ML estimates:

Calculations on rhombohedral LiBa<sub>3</sub>TaO<sub>6</sub> (R-3c, #167) with ML-r2SCAN yield a total integrated IR intensity of 9709 km/mol.

With ML-r2SCAN+U and HSE06, we obtain for BiSnF7 (P21/c) a total integrated IR intensity of 3272 km/mol.

Calculations on tetragonal LuCu<sub>2</sub>ScO<sub>2</sub>Se<sub>2</sub> (P4mm, #99) with ML-r2SCAN yield a total integrated IR intensity of 5893 km/mol.

Calculations on trigonal LaInSeO<sub>6</sub> (P312, #149) with ML-r2SCAN yield a total integrated IR intensity of 6842 km/mol.

Calculations on trigonal LaNdTeO<sub>6</sub> (P-31c, #163) with ML-r2SCAN yield a total integrated IR intensity of 7130 km/mol.

Calculations on Sr3Ta6Si4O26 (P-62m) with ML-r2SCAN yield a total integrated IR intensity of 48618 km/mol.

Calculations on monoclinic CaZrSi<sub>2</sub>O<sub>7</sub> (P2<sub>1</sub>/c, #14) with ML-r2SCAN yield a total integrated IR intensity of 10512 km/mol.

Calculations on rhombohedral Cd<sub>4</sub>SSe<sub>3</sub> (R3m, #160) with ML-r2SCAN+rVV10 and r2SCAN yield a total integrated IR intensity of 1519 km/mol.

Calculations on MoAsOF9 (P21/c) with ML-r2SCAN+rVV10 and r2SCAN yield a total integrated IR intensity of 2997 km/mol.

With ML-r2SCAN, we obtain for rhombohedral K<sub>3</sub>Sc<sub>3</sub>TcO<sub>8</sub> (R-3m, #166) a total integrated IR intensity of 11143 km/mol.

Calculations on tetragonal aluminium metaborate (P4<sub>2</sub>/mmc, #131) with ML-r2SCAN yield a total integrated IR intensity of 10023 km/mol.

Calculations on LiHoW2O8 (C2/c) with ML-r2SCAN+U and HSE06 yield a total integrated IR intensity of 11035 km/mol.

With ML-r2SCAN+U and HSE06, we obtain for triclinic SrCuSb<sub>2</sub>O<sub>5</sub> (P-1, #2) a total integrated IR intensity of 5566 km/mol.

Calculations on monoclinic Ge<sub>2</sub>TeO<sub>3</sub> (Cm, #8) with ML-r2SCAN+rVV10 and r2SCAN yield a total integrated IR intensity of 4191 km/mol.

With ML-r2SCAN+U and HSE06, we obtain for triclinic NaV(PO<sub>4</sub>)F (P-1, #2) a total integrated IR intensity of 6359 km/mol.

Calculations on Sr14BeTe3As8 (I-42d) with ML-r2SCAN yield a total integrated IR intensity of 6082 km/mol.

With ML-PBEsol+U, we obtain for tetragonal zinc difluoride (P4<sub>2</sub>/mnm, #136) a total integrated IR intensity of 698 km/mol.

Calculations on orthorhombic ZnNiSiO<sub>4</sub> (Pnma, #62) with ML-r2SCAN+U and HSE06 yield a total integrated IR intensity of 4307 km/mol.

Calculations on trigonal Mg<sub>4</sub>Al<sub>2</sub>Te<sub>7</sub> (P3, #143) with ML-r2SCAN yield a total integrated IR intensity of 3926 km/mol.

With ML-r2SCAN+rVV10 and r2SCAN, we obtain for rhombohedral AgDySe<sub>2</sub> (R-3m, #166) a total integrated IR intensity of 894 km/mol.

With ML-r2SCAN+rVV10 and r2SCAN, we obtain for Ba5P2O2 (P42/nnm) a total integrated IR intensity of 7322 km/mol.

With ML-r2SCAN, we obtain for NaGdSiS4 (P21) a total integrated IR intensity of 2430 km/mol.

Calculations on TiTh3I4N4 (P321) with ML-r2SCAN yield a total integrated IR intensity of 14221 km/mol.

Calculations on YF3 (R-3) with ML-r2SCAN+rVV10 and r2SCAN yield a total integrated IR intensity of 1275 km/mol.